Estimates, from a fitted model

ML-estimated average atomic volume [Å³]
Sn₀.₉₁B₀.₀₉O₂ is 11.6
Ni(PO₂)₂ is 12.1
BaSmAuSe₃ is 27
CsCdSbSe₃ is 32
Ba₄P₂O₉ is 16.2
CdGa2Se3.6Te0.4 is 26
CoY₂O₄ is 13.0
MnGe2S6 is 22
Cd₂.₉₂Mn₀.₀₈SiO₅ is 12.8
GeBi is 27
P₂Pd₂O₇ is 13.0
RbLi4Dy3F14 is 12.6
SmTe₂Se is 28
Ta₃ICl₆ is 25
RbGeMoF₇ is 16.0
Tb₆NiBi₂ is 27